Surrogate-model predictions

## Si2N2O (space group Cmc21), O on N's site next to interstitial Cr
estimated HSE06 results
remark: shallow levels aren't counted
(2-/1-) charge transition level above the VBM: 6.01 eV

## monoclinic gallia, Ga<sub>i</sub>-Sn<sub>Ga</sub>
ML-predicted HSE06 results
remark: shallow levels aren't counted
(2+/4+) charge transition level above the VBM: 3.1 eV

## B1 magnesia, H<sub>i</sub>-I<sub>O</sub>
ML-estimated HSE06 results
remark: shallow levels aren't counted
(0/2+) charge transition level above the VBM: 4.38 eV

## silicon (Si) (space group Fd-3m), vacancy-mediated Ga diffusion on the Si sublattice, diamond-cubic, -2 charge state
surrogate HSE06 results
migration barrier: 1.44 eV

## cubic BAs (space group F-43m), Br on As's site next to interstitial vanadium (V, which isn't a vacancy)
surrogate HSE06 results
remark: shallow levels aren't counted
(2+/3+) charge transition level above the VBM: 0.05 eV

## zinc-blende gallium(III) arsenide (space group F-43m), F<sub>As</sub>-B<sub>Ga</sub>
ML-HSE06 results
binding energy of the complex (B<sub>Ga</sub>[0] + F<sub>As</sub>[0] ⇌ (B<sub>Ga</sub>–F<sub>As</sub>)[0], positive means attraction): 0.47 eV

## monoclinic hafnium dioxide (space group P2<sub>1</sub>/c), Mn<sub>i</sub>-Ba<sub>Hf</sub>
estimated HSE06 results
remark: shallow levels aren't counted
(2-/1-) charge transition level above the VBM: 4 eV

## α-aluminium oxide (space group R-3c), Li<sub>Al</sub>-La<sub>Al</sub>
ML-predicted HSE06 results
binding energy of the complex (Fermi energy at the conduction band edge, positive means attraction): 0.29 eV

## A-lanthanum(III) oxide, In<sub>La</sub>-B<sub>La</sub>
ML-predicted HSE06 results
binding energy of the complex (B<sub>La</sub>[0] + In<sub>La</sub>[0] ⇌ (B<sub>La</sub>–In<sub>La</sub>)[0], positive means attraction): 0.38 eV

## lanthanum aluminum oxide (LaAlO<sub>3</sub>) (space group R-3c), As<sub>i</sub> diffusion, rhombohedral, +1 charge state
ML-estimated r²SCAN results
migration barrier: 1.46 eV

## molybdenite (molybdenum(IV) sulfide) (space group P6<sub>3</sub>/mmc), Ti<sub>Mo</sub>-Re<sub>Mo</sub>
ML-predicted HSE06 results
binding energy of the complex (neutral pair from neutral constituents, positive means attraction): 1.28 eV

## zinc-blende ZnS (space group F-43m), Be<sub>i</sub>-In<sub>Zn</sub>
surrogate HSE06 results
binding energy of the complex (In<sub>Zn</sub>[1+] + Be<sub>i</sub>[2+] ⇌ (In<sub>Zn</sub>–Be<sub>i</sub>)[3+], positive means attraction): -0.93 eV

## aluminum nitride (AlN) (space group P6<sub>3</sub>mc), vacancy-mediated Hf diffusion on the Al sublattice, wurtzite, -2 charge state
ML-estimated r²SCAN results
migration barrier: 2.74 eV

## diamond-cubic germanium, Mn<sub>i</sub>-Ga<sub>Ge</sub>
ML-HSE06 results
remark: shallow levels aren't counted
(0/1+) charge transition level above the VBM: 0.55 eV

## zirconium orthosilicate (ZrSiO<sub>4</sub>) (space group I4<sub>1</sub>/amd), Pd<sub>i</sub> diffusion, zircon-type, +2 charge state
ML-r²SCAN results
migration barrier: 0.74 eV

## ZnTe (space group F-43m), Re migration by the interstitial mechanism, zinc-blende, charge 0
ML-estimated r²SCAN results
migration barrier: 0.97 eV